Rough figures, taken from calculations and perturbed at random.

When a pair made of magnesium on the aluminum site and fluorine on the oxygen site in theta-alumina is treated with approximate HSE, the metastable double acceptor level (1-/2-) below E_c is 0.53 eV.
This section concerns F on O's site next to Mg on Zr's site in monoclinic ZrO2 (P21/c), whose metastable acceptor level (0/1-) below E_c in approximate HSE is 5.13 eV.
This section concerns a pair made of an oxygen vacancy and nitrogen on the oxygen site in bixbyite indium oxide (Ia-3) (remark: the host may rearrange around N_O–v_O(+4)), whose metastable transition level (4+/3+) below E_c in approximate HSE is about 1.4 eV.
Based on approximate HSE, the metastable acceptor level (0/1-) below E_c for a pair made of yttrium on the hafnium site and aluminum on the silicon site in zircon-type hafnium silicate is estimated at about 6.59 eV.
Applied to a pair made of an oxygen interstitial and tantalum on the hafnium site in ordered Hf0.5Zr0.5O2 (Pc, long-range-ordered alloy), approximate HSE gives the metastable transition level (5-/6-) below E_c as about 0.51 eV.
With approximate HSE, the metastable acceptor level (0/1-) below E_c for a pair made of oxygen on the phosphorus site and oxygen on the phosphorus site in GaP (gallium phosphide) (remark: the host may rearrange around O_P–O_P(0)) is about -0.21 eV.
Our approximate HSE estimate of the metastable triple acceptor level (2-/3-) below E_c for a pair made of magnesium on the hafnium site and aluminum on the hafnium site in ferroelectric orthorhombic hafnium oxide is 4.1 eV.
Within the approximate HSE approximation, the metastable triple acceptor level (2-/3-) below E_c for C on Si's site next to interstitial O in β-Si3N4 (P63/m) (remark: C_Si–O_i can rearrange into a lower defect) takes the value -0.28 eV.
Entry for Al on Hf's site next to N on O's site in HfZrO4 (Pc, an ordered alloy): approximate HSE metastable triple donor level (3+/2+) below E_c = about 3.90 eV.
For a pair made of silicon on the hafnium site and lanthanum on the hafnium site in ordered Hf0.5Zr0.5O2 (Pc, long-range-ordered alloy) (remark: La_Hf–Si_Hf(-1) can rearrange into a lower defect), the approximate HSE metastable double acceptor level (1-/2-) below E_c is 0.12 eV.
Next is Zn on In's site next to Zn on In's site in bixbyite In2O3 (Ia-3), where approximate HSE puts the metastable acceptor level (0/1-) below E_c at about 0.5 eV.
